Estimated by a model fitted to DFT

## β-DyH$_{2}$(111) on a CsCl-type TbMg(100) substrate
surrogate r2SCAN+rVV10 results
work of separation: 1.5 J m⁻²

## WSi$_{2}$(110) (molybdenum disilicide type)–Pd(111) interface
surrogate r2SCAN+rVV10 results
remark: this method has passed no lab check, and failed one on pairs that react
work of separation: 4.3 J m⁻²

## MgCu2-type YPt$_{2}$(111) on an oP$_{10}$-CrB$_{4}$(001) substrate
surrogate r2SCAN+rVV10 results
work of separation: 3.9 J m⁻²

## γ-Ni(111) on a cubic Mo$_{3}$Si(111) substrate
surrogate r2SCAN+rVV10 results
work of separation: 4.3 J m⁻²

## cubic Ir(111) on a 3C-Ag(111) substrate
surrogate r2SCAN+rVV10 results
work of separation: 3.2 J m⁻²

## Sr(111) on SrO(001) (rock salt structure)
surrogate r2SCAN+rVV10 results
remark: this method failed a lab check: a work of adhesion's change between two substrates
work of separation: 0.6 J m⁻²

## orthorhombic perovskite SrNbO$_{3}$(100) on a hexagonal TaSi$_{2}$(10$\bar{1}$0) substrate
surrogate r2SCAN+rVV10 results
work of separation: 2.4 J m⁻²

## rhombohedral CaMgC$_{2}$O$_{6}$(10$\bar{1}$1) on a rhombohedral ZnPtF$_{6}$(01$\bar{1}$2) substrate
surrogate r2SCAN+rVV10 results
work of separation: 0.7 J m⁻²

## B2 SmRh(110) on a D8m W$_{5}$Si$_{3}$(101) substrate
surrogate r2SCAN+rVV10 results
work of separation: 3.6 J m⁻²

## hexagonal Hf$_{2}$S(10$\bar{1}$2) on a m-LaVO$_{4}$(010) substrate
surrogate r2SCAN+rVV10 results
remark: this method failed a lab check: work of separation
work of separation: 2.2 J m⁻²

## I4/mcm Co2B(101) on I4/mcm Zr2Si(101)
surrogate r2SCAN+rVV10 results
work of separation: 4 J m⁻²

## bct In(101) on an orthorhombic PtGeSe(010) substrate
surrogate r2SCAN+rVV10 results
remark: this method failed a lab check: work of separation
work of separation: 1.1 J m⁻²

## tetragonal TiGa$_{3}$(001) on a CsCl-type VTc(111) substrate
surrogate r2SCAN+rVV10 results
work of separation: 4.3 J m⁻²

## cubic C(100) on a hexagonal MgTe(11$\bar{2}$0) substrate
surrogate r2SCAN+rVV10 results
work of separation: 2.4 J m⁻²

## tetragonal Sn(110) on a cubic Rb$_{2}$SnCl$_{6}$(111) substrate
surrogate r2SCAN+rVV10 results
remark: this method failed a lab check: work of separation
work of separation: 0.3 J m⁻²

## monoclinic Li$_{3}$TaO$_{4}$(001) on a tetragonal LaOF(100) substrate
surrogate r2SCAN+rVV10 results
work of separation: 1.4 J m⁻²

## Pm-3m HoTl(111) on Fm-3m PtIn2(111)
surrogate r2SCAN+rVV10 results
work of separation: 2 J m⁻²

## Fm-3m LaS(100) on Fm-3m Co2MnGe(110)
surrogate r2SCAN+rVV10 results
work of separation: 2 J m⁻²

## D8m W$_{5}$Si$_{3}$(100) on a face-centered cubic Pd(100) substrate
surrogate r2SCAN+rVV10 results
work of separation: 4.1 J m⁻²

## W(110) on ThO2(110) (fluorite structure)
surrogate r2SCAN+rVV10 results
remark: this method failed a lab check: a work of adhesion's change between two substrates
work of separation: 1.5 J m⁻²

## rhombohedral Ti$_{2}$O$_{3}$(01$\bar{1}$2) on a cubic GaP(110) substrate
surrogate r2SCAN+rVV10 results
remark: this method failed a lab check: work of separation
work of separation: 0.8 J m⁻²

## Pm-3m AuZn(111) on Cmc21 WP2(111)
surrogate r2SCAN+rVV10 results
work of separation: 2.1 J m⁻²

## rhombohedral PdCoO$_{2}$(01$\bar{1}$5) on a hexagonal Zr(10$\bar{1}$0) substrate
surrogate r2SCAN+rVV10 results
work of separation: 4.8 J m⁻²

## orthorhombic Zr$_{2}$Se(100) on a WC-type ZrTe(10$\bar{1}$0) substrate
surrogate r2SCAN+rVV10 results
work of separation: 0.9 J m⁻²